Estimated by a model fitted to DFT

surrogate r2SCAN meta-GGA gives migration of the Mn interstitial in aluminum nitride (AlN) (charge state +3) a migration barrier of 2.15 eV.

surrogate HSE06 hybrid DFT predicts that Li on Ga's site next to Si on N's site in wurtzite GaN (space group P63mc) (remark: shallow levels aren't counted) has a transition level ε(4+/3+) measured from the VBM of 0.68 eV.

ML-HSE06 hybrid DFT gives the complex formed by a Mo atom occupying a Hf lattice site and an Ag atom occupying a Hf lattice site in hafnium oxide (HfO2) (space group Pca21) (remark: shallow levels aren't counted) a transition level ε(-/2-) measured from the VBM of 3.33 eV.

ML-predicted HSE06 hybrid DFT predicts that the complex formed by a substitutional F impurity and a substitutional Au impurity in silicon (Si) has a pair binding energy ((Au_Si–F_Si)^+ formed from Au_Si^0 + F_Si^+, isolated defects minus complex) of 2.2 eV.

ML-HSE06 hybrid DFT gives the complex formed by a Bi atom occupying a Si lattice site and an Au atom occupying a C lattice site in 4H-silicon carbide (space group P63mc) (remark: shallow levels aren't counted) a transition level ε(2+/+) measured from the VBM of 0.38 eV.

ML-predicted HSE06 hybrid DFT gives the complex formed by an interstitial Cu atom and an interstitial Co atom in β-gallium oxide a pair binding energy ((Co_i–Cu_i)^4+ formed from Co_i^2+ + Cu_i^2+, isolated defects minus complex) of -1.09 eV.

surrogate HSE06 hybrid DFT predicts that the complex formed by a Ti atom occupying an Y lattice site and a C atom occupying an O lattice site in cubic yttrium oxide has a pair binding energy ((C_O–Ti_Y)^5+ formed from C_O^4+ + Ti_Y^+, isolated defects minus complex) of 0.48 eV.

estimated r2SCAN meta-GGA predicts that migration of the Be interstitial in bulk 2H-tungsten disulfide (charge state +2) has a migration barrier of 0.73 eV.

ML-r2SCAN meta-GGA predicts that Zn migration by the vacancy mechanism in TiN (space group Fm-3m) (rock-salt, on N's site, paired with a vacancy of N) has a migration barrier of 3.54 eV.

ML-HSE06 hybrid DFT predicts that the complex formed by a N atom occupying an O lattice site and a Mg atom occupying a Ti lattice site in tetragonal strontium titanate has a pair binding energy (Fermi level at the host's own trapped hole's level, isolated defects minus complex) of 0.77 eV.

estimated HSE06 hybrid DFT predicts that the complex formed by a P atom occupying a N lattice site and a Be atom occupying a B lattice site in boron nitride (BN) (space group F-43m) (remark: shallow levels aren't counted) has a transition level ε(+/0) measured from the VBM of 1.08 eV.

estimated HSE06 hybrid DFT predicts that the complex formed by a Sn atom occupying an Al lattice site and a Si atom occupying an O lattice site in alpha-alumina (space group R-3c) (remark: shallow levels aren't counted) has a transition level ε(3+/+) measured from the VBM of 2.62 eV.

ML-HSE06 hybrid DFT gives Be on Ca's site next to N on F's site in CaF2 (space group Fm-3m) a pair binding energy ((Be_Ca–N_F)^- formed from Be_Ca^0 + N_F^-, isolated defects minus complex) of 1.07 eV.

estimated HSE06 hybrid DFT gives the complex formed by a Zn-on-Ga antisite and a Re atom occupying a Zn lattice site in IGZO (InGaZnO4) (space group P2/m) (ordered alloy phase) a pair binding energy ((Re_Zn–Zn_Ga)^3+ formed from Re_Zn^4+ + Zn_Ga^-, isolated defects minus complex) of 1.31 eV.

ML-predicted HSE06 hybrid DFT predicts that the complex formed by an Y atom occupying an In lattice site and a P-on-In antisite in indium phosphide (InP) (remark: shallow levels aren't counted) has a transition level ε(2+/+) measured down from the CBM of 0.41 eV.

surrogate HSE06 hybrid DFT predicts that the complex formed by an interstitial Ni atom and a Te atom occupying an As lattice site in cubic boron arsenide has a pair binding energy (neutral pair from neutral constituents, isolated defects minus complex) of -0.06 eV.

ML-predicted HSE06 hybrid DFT predicts that the complex formed by an interstitial F atom and a Hf atom occupying a Sn lattice site in rutile tin dioxide (space group P42/mnm) has a pair binding energy (p-type limit, EF = Ev, isolated defects minus complex) of 0.45 eV.

estimated HSE06 hybrid DFT predicts that the complex formed by a vacancy on the O sublattice and a Ca atom occupying an In lattice site in bixbyite indium oxide (space group Ia-3) has a pair binding energy (EF = Ev + Eg/2, isolated defects minus complex) of 1.02 eV.

ML-estimated r2SCAN meta-GGA gives migration of the Ru_Si–V_Si pair in orthorhombic nickel monosilicide a migration barrier of 1.72 eV.

estimated HSE06 hybrid DFT gives the complex formed by a Sn atom occupying a Si lattice site and a P atom occupying a Si lattice site in beta-silicon nitride a pair binding energy ((P_Si–Sn_Si)^+ formed from P_Si^+ + Sn_Si^0, isolated defects minus complex) of 0.14 eV.

ML-predicted HSE06 hybrid DFT gives the complex formed by an Y atom occupying a La lattice site and a Ca atom occupying a La lattice site in rhombohedral lanthanum aluminate (space group R-3c) a pair binding energy (n-type limit, EF = Ec, isolated defects minus complex) of -0.01 eV.

ML-predicted HSE06 hybrid DFT gives the complex formed by a Sc atom occupying a Mg lattice site and a Be atom occupying a Mg lattice site in magnesium oxide (MgO) (remark: shallow levels aren't counted) a transition level ε(+/0) measured from the VBM of 5.82 eV.

ML-predicted HSE06 hybrid DFT predicts that Br on C's site next to Nb on C's site in C (space group Fd-3m) (remark: shallow levels aren't counted) has a transition level ε(2+/+) measured from the VBM of 1.89 eV.

ML-HSE06 hybrid DFT gives the complex formed by an interstitial Cl atom and an interstitial C atom in cuprous oxide (Cu2O) (space group Pn-3m) a pair binding energy ((C_i–Cl_i)^0 formed from C_i^0 + Cl_i^0, isolated defects minus complex) of 1.48 eV.

surrogate HSE06 hybrid DFT gives the complex formed by a W atom occupying a Zr lattice site and a Ga atom occupying a Si lattice site in zirconium silicate (ZrSiO4) (space group I41/amd) a pair binding energy (EF = Ev + Eg/2, isolated defects minus complex) of 0.73 eV.

surrogate r2SCAN meta-GGA predicts that migration of the Mn_Si–V_Si pair in C54 titanium disilicide has a migration barrier of 1.41 eV.

estimated HSE06 hybrid DFT gives the complex formed by a S atom occupying an O lattice site and a Ca atom occupying a Ti lattice site in rutile titanium dioxide (remark: shallow levels aren't counted) a transition level ε(4+/2+) measured from the VBM of 1.28 eV.

estimated HSE06 hybrid DFT predicts that the complex formed by a vacancy on the O sublattice and a Sr atom occupying a Sn lattice site in alpha-tin monoxide (space group P4/nmm) has a pair binding energy (EF = Ev + Eg/2, isolated defects minus complex) of 0.08 eV.

estimated HSE06 hybrid DFT predicts that W on Zr's site next to interstitial Co in HfZrO4 (space group Pc) (an ordered alloy) (remark: shallow levels aren't counted) has a transition level ε(-/2-) measured down from the CBM of 0.75 eV.

ML-estimated HSE06 hybrid DFT predicts that F on S's site next to interstitial N in 2H-MoS2 (space group P63/mmc) has a pair binding energy (EF = Ev + Eg/2, isolated defects minus complex) of 1.32 eV.

surrogate HSE06 hybrid DFT gives the complex formed by an O atom occupying an As lattice site and a N atom occupying an As lattice site in CuAu-I ordered InGaAs2 (space group P-4m2) (ordered alloy phase) a pair binding energy (p-type limit, EF = Ev, isolated defects minus complex) of 0.13 eV.

surrogate r2SCAN meta-GGA predicts that migration of the Si interstitial in cadmium telluride (CdTe) (charge state -2) has a migration barrier of 0.84 eV.